Estimates from a network trained on simulations for possibly hypothetical materials (not simulated directly).

| compound | space group | method | predicted energy band gap [eV] |
|---|---|---|---|
| ZrIr3Co2 | Fmm2 | ML-DFT-r2SCAN | 0.0 |
| Nb2O7Ra2 | Cmc2_1, no. 36 | ML-r2SCAN+rVV10 | 3.1 |